formula, symmetry, case, method, remark, result
Al2CdAu7, I4/mmm, -, ML-PBEsol + spin-orbit coupling, -, phonon-limited resistivity at 300 K 11 μΩ cm
distrontium cuprate, Immm, "migration of the strontium interstitial, ion charge: 2, path: the easiest", ML-r²SCAN on a learned potential's paths, -, migration barrier 1.2 eV
amorphous Ga40Te32Se28, -, -, ML-r²SCAN+rVV10, a learned potential made the glass, Young's modulus 33 GPa
junction between InAs0.75Sb0.25 and AlSb (substrate: GaAs(001)), -, -, ML-HSE06 + spin-orbit coupling, this method failed a lab check, electron barrier from the first layer into the second 0.5 eV
P2Se3, R-3m, "(01-111) surface, from the bulk band edges", ML-HSE06, -, ionization energy 5.1 eV
ZrNi2Ga on InGaAs2(110), -, -, ML-r²SCAN with HSE06 band edges, this method failed a lab check, electron barrier -0.2 eV
strontium perchlorate, Imm2, -, ML-HSE06, -, predicted band gap 7.6 eV
amorphous Co68W32, -, -, ML-r²SCAN, a learned potential made the glass; the modulus is about 15% above a fully relaxed glass's, Young's modulus 192 GPa
Os, P63/mmc, dilute Cr solute, ML-r²SCAN, -, heat of solution from its element 0.2 eV
FeGeSbO6(2-1-12) surface, P-31c, -, ML-r²SCAN, -, surface energy 1.2 J/m2
BaHf0.5Ti0.5O3/BaGeO3 on BiScO3(001), -, -, an ML model of a dielectric-dependent hybrid + spin-orbit coupling, this method failed a lab check, electron barrier from the first layer into the second -2.3 eV
LiCs3Si4, Pnma, hydrogen interstitial defect (H_i), "an ML model of the study of a defect (r²SCAN, against HSE06's band edges)", further charges may be stable, "defect's formation energy in mid-gap, under the growth that favours it 1.2 eV"